Estimates, from a fitted model

Each compound, then its ML-estimated elastic stiffness c_12 [GPa]
barium technetium bromide BaTc$_{3}$Br$_{14}$ = 8.9
intermetallic Y$_{0.8}$Ni$_{0.2}$ = 36.4
intermetallic Sc$_{0.05}$Nb$_{4.95}$Mo$_{2}$ = 145
YbGe = 27.3
FeW = 182
CuBi3 = 35.3
HNO$_{3}$ (R$\bar{3}$c, #167) = 12.1
intermetallic Fe$_{2}$Sr = 36.1
intermetallic Pd$_{0.9}$Pt$_{0.1}$ = 175
intermetallic NiAu$_{3}$ = 156
aluminium monosulfide = 31.4
HoFe2B2C = 124
Sr$_{2}$BrF$_{3}$ = 33.2
Nb$_{2}$Rb$_{2}$H$_{2}$O$_{7}$ = 43.2
Sr0.94Mn0.81Te0.468S0.702O6 = 56
FeZrSiS$_{5}$ = 39.3